Surrogate-model predictions

According to surrogate HSE06, Lu on Hf's site next to interstitial C in monoclinic HfO2 has a binding energy with the Fermi level at mid-gap of 1.19 eV. According to estimated HSE06, Al on Si's site next to N on C's site in 4H-SiC in P63mc has a pair binding energy for a Fermi level at the valence band's top of 0.8 eV.